Calculated results with some random noise added

crystal; space group; case; functional; remark; result
α-quartz SiO2; -; F_i interstitial beside Sn replacing a Si atom; approximate HSE06; "Sn_Si–F_i(+1) can rearrange into a lower defect; Sn_Si–F_i can rearrange into a lower defect; the host may rearrange around Sn_Si–F_i(+1)"; transition level above valence band (+1/0) 0.57 eV
HfO2; Pca21; lutetium substituting for hafnium; approximate HSE06; the host may rearrange around Lu_Hf(+1); energy of the +1/0 transition above the valence band top 0.42 eV
β-Ga2O3; -; V_Ga vacancy; approximate HSE06; "the host may rearrange around v_Ga(-2); v_Ga can rearrange into a lower defect"; thermodynamic -2/-3 level above the valence band 1.47 eV
zinc-blende ZnSe; -; Cl_Se substitutional defect next to a single Se vacancy; approximate HSE06; "the host may rearrange around Cl_Se–v_Se(+1); the host may rearrange around Cl_Se–v_Se(-1)"; +1/-1 level, VBM-referenced 2.32 eV
β-Si3N4; -; nearest-neighbor pair of a vacant Si site and the N vacancy; approximate HSE06; -; 0/-1 thermodynamic level (from VBM) 0.91 eV
zinc-blende GaAs; -; Cu at a Ga site paired with a V_As vacancy; approximate HSE06; the host may rearrange around Cu_Ga–v_As(-3); thermodynamic charge transition level (-1/-3) from the valence band 0.9 eV
alpha-Al2O3; R-3c; Mg at a site normally held by Al adjacent to a single H interstitial; approximate HSE06; -; 0/-2 level relative to the VBM 6.35 eV
Hf0.5Zr0.5O2 in hafnia's polar orthorhombic form, with Hf and Zr in alternate (001) planes; -; nearest-neighbour pair of Mg on the Hf sublattice and the Ta-on-Hf substitution; approximate HSE06; -; energy of the -1/-2 transition above the valence band top 4.52 eV
bixbyite Y2O3; -; Al_Y-Ca_Y pair; approximate HSE06; the host may rearrange around Al_Y–Ca_Y(+1); transition level above valence band (+1/0) 0.64 eV
2H-MoS2; P63/mmc; one Cl atom in place of a host S atom in the first coordination shell of a single H interstitial; approximate HSE06; -; 0/-1 level, VBM-referenced 0.94 eV
wurtzite GaN; -; first-neighbour pair formed by Ga at an interstitial site and one Sc atom in place of a host Ga atom; approximate HSE06; "Sc_Ga–Ga_i(+1) has rearranged away from the named sites; the host may rearrange around Sc_Ga–Ga_i(-1)"; position of the +1/-1 level above the VBM 3.21 eV
bixbyite In2O3; -; C_O substitution paired with substitutional Si on the In sublattice; approximate HSE06; "C_O–Si_In(+5) has rearranged away from the named sites; C_O–Si_In(+5) may not be converged; C_O–Si_In(+4) has rearranged away from the named sites"; E(+5/+4) − E_VBM 1.84 eV
diamond-cubic Ge; Fd-3m; Si on Ge's site next to interstitial H; approximate HSE06; -; ε(+1/-1) − E_V 0.29 eV
cubic BN; -; Mg on the B site paired with substitutional O on the N sublattice; approximate HSE06; at or just beyond a band edge in HSE06; ε(0/-2) − E_V 5.74 eV
crystalline InGaZnO4, with Ga and Zn ordered in rows; -; complex of nitrogen on the oxygen site and tungsten in place of one indium atom; approximate HSE06; "N_O–W_In(+7) has rearranged away from the named sites; N_O–W_In(+7) may not be converged; N_O–W_In(+5) is lower with its parts further apart; the host may rearrange around N_O–W_In(+5); N_O–W_In(+5) may not be converged"; transition level for +7/+5 relative to the VBM 0.13 eV
wurtzite BeO; P63mc; single B atom replacing Be directly beside F occupying one O site; approximate HSE06; B_Be–F_O can rearrange into a lower defect; -1/-2 thermodynamic level (from VBM) 7.81 eV